Output of a DFT surrogate for possibly hypothetical materials:

Ccce AuSn<sub>4</sub>(001)/R-3m RbNdSe<sub>2</sub>(10-14) Schottky contact by ML-r²SCAN+rVV10 with HSE06 band edges (remark: this method failed a lab check; 4f levels left out) => Schottky barrier Φ<sub>n</sub> 0.94 eV
Fm-3m TaC(100) on Fm-3m SrSe(100) by ML-r²SCAN+rVV10 with HSE06 band edges (remark: this method failed a lab check) => Schottky barrier Φ<sub>n</sub> 0.91 eV
Pm-3m BaMoO<sub>3</sub>(100)/Fd-3m ZnAl<sub>2</sub>O<sub>4</sub>(100) Schottky contact, lattice match 3 by ML-r²SCAN+rVV10 with HSE06 band edges (remark: this method failed a lab check) => Schottky barrier Φ<sub>n</sub> 1.96 eV
Im-3m V(100)/P6<sub>3</sub>mc CdSe(11-20) Schottky contact by ML-r²SCAN+rVV10 with HSE06 band edges (remark: this method failed a lab check) => Schottky barrier Φ<sub>n</sub> -0.28 eV
Pnma IrSi(011) on F-43m BN(111)A, fit 2 by ML-r²SCAN+rVV10 with HSE06 band edges (remark: this method failed a lab check) => Schottky barrier Φ<sub>n</sub> 3.24 eV
P4<sub>2</sub>/mnm CrO<sub>2</sub>(101)/Fm-3m CaSe(100) Schottky contact by ML-r²SCAN+rVV10 with HSE06 band edges (remark: this method failed a lab check) => Schottky barrier Φ<sub>n</sub> 2.66 eV
I4/mmm In(101) on Pnna GeAsSe(001) by ML-r²SCAN+rVV10 with HSE06 band edges (remark: this method failed a lab check) => Schottky barrier Φ<sub>n</sub> 0.61 eV
Pm-3m VTc(110) on Fm-3m MgS(100) by ML-r²SCAN+rVV10 with HSE06 band edges (remark: this method failed a lab check) => Schottky barrier Φ<sub>n</sub> 0.48 eV
Im-3m Mo(110)/I4mm Pb<sub>2</sub>ZrTiO<sub>6</sub>(110) [perovskite (100)] Schottky contact by ML-r²SCAN+rVV10 with HSE06 band edges (remark: this method failed a lab check) => Schottky barrier Φ<sub>n</sub> 0.54 eV
Fm-3m NbN(100)/P4/nmm BiOF(001) Schottky contact by ML-r²SCAN+rVV10 with HSE06 band edges (remark: this method failed a lab check) => Schottky barrier Φ<sub>n</sub> 0.00 eV
Pm-3n Nb<sub>3</sub>Sn(110)/R-3 CaPtF<sub>6</sub>(10-11) Schottky contact by ML-r²SCAN+rVV10 with HSE06 band edges (remark: this method failed a lab check) => Schottky barrier Φ<sub>n</sub> 1.25 eV
C2/m CuAl(001)/Ia-3 Mg<sub>3</sub>P<sub>2</sub>(110) Schottky contact by ML-r²SCAN+rVV10 with HSE06 band edges (remark: this method failed a lab check) => Schottky barrier Φ<sub>n</sub> 0.49 eV